BaFe$_{2}$O$_{5}$ in No. 11 / ML-PBEsol / ferromagnetic stabilization energy relative to the lowest competing magnetic order -102 meV per magnetic atom
Ca2SnO2Se2 in C2/m / ML-r2SCAN / R (below E$_{g}$) 0.161
Ag$_{5}$Ga$_{2}$Mg in No. 139 / ML-r2SCAN / cohesive energy E$_{c}$ 2.74 eV/atom
Ca$_{8}$Y in No. 139 / ML-r2SCAN / DOS at the Fermi level 0.98 per eV per atom